Sr$_{3}$Cr(BO$_{3}$)$_{3}$ (R$\bar{3}$)
functional: ML-hybrid DFT (HSE06)
electronic dielectric constant: 3.16

Cs$_{5}$CaHoCdTe$_{6}$ (Cmcm)
functional: ML-DFT (r2SCAN)
high-frequency dielectric constant ε$_{∞}$ (r2SCAN): 4.49

CsNaHgS$_{2}$ (Cmme)
functional: ML-r2SCAN and r2SCAN+rVV10
electronic dielectric constant: 3.86

KSmS$_{2}$ (R$\bar{3}$m)
functional: ML-hybrid DFT (HSE06)
electronic dielectric constant: 4.43

LiInSnP$_{2}$S (Pca2$_{1}$)
functional: ML-hybrid DFT (HSE06)
electronic dielectric constant: 6.97

Y$_{3}$Np$_{4}$ScO$_{12}$ (Pnma)
functional: ML-DFT (r2SCAN)
high-frequency dielectric constant ε$_{∞}$ (r2SCAN): 5.30

Ba$_{2}$LaAgF$_{8}$ (I4/mmm)
functional: ML-hybrid DFT (HSE06)
electronic dielectric constant: 2.32

AlO(OH) (P6$_{3}$mc)
functional: ML-HSE06, on the structure from r2SCAN+U
electronic dielectric constant: 2.79